Calculated results with some random noise added

approximate r2SCAN predicts that As_i carrying total charge -1 in Si3N4 (β-phase) has a migration energy (along [0 0 1]) of 0.63 eV.

approximate r2SCAN predicts that mobile interstitial Ta in charge state +2 in ZnS (F-43m) (zinc-blende, unpaired electrons: 3) (remark: If the spin changes on the way, to 1 unpaired electrons, the barrier in r2SCAN could be as low as 1.21 eV; If the spin changes on the way, to 1 unpaired electrons, the barrier in HSE06 could be as low as 1.48 eV) has a diffusion barrier (in all three dimensions) of 0.7 eV.

approximate HSE06 gives C on O's site next to Ti on Al's site in α-Al2O3 a binding energy in the neutral charge state of 1.62 eV.

approximate HSE06 predicts that a single O atom replacing N adjacent to Mg occupying one Al site in wurtzite AlN has a charge-neutral pair binding energy of 6.14 eV.

approximate r2SCAN predicts that Cu(i) with charge 0 in orthorhombic Si2N2O (unpaired electrons: 1) has a migration enthalpy (along [0 0 1]) of 0.53 eV.

approximate HSE06 predicts that the first-neighbour pair formed by Al at a site normally held by Zr and Ta occupying one Zr site in baddeleyite (ZrO2) (remark: the host may rearrange around Al_Zr–Ta_Zr(+2)) has a distance of the +2/+1 level below the conduction band of 4.71 eV.

approximate HSE06 predicts that Si on the In sublattice with a single O interstitial as its nearest neighbour in bixbyite In2O3 has a binding energy (positive if they attract) (Fermi level at the host's own trapped hole's level) of -0.06 eV.

approximate HSE06 gives a nearest-neighbor pair of the La vacancy and an Al_La substitution in hexagonal La2O3 (remark: the host may rearrange around Al_La–v_La(-1); Al_La–v_La can rearrange into a lower defect; the host may rearrange around v_La(-1)) a binding energy (positive if they attract) (Al_La(0) + v_La(-1) → Al_La–v_La(-1)) of 0.13 eV.